Properties predicted by machine learning for real and hypothetical materials (not simulated directly).

tetragonal La₂FeGa₂In₄ (I4/mmm) by ML-r2SCAN => elastic tensor component C12 35 GPa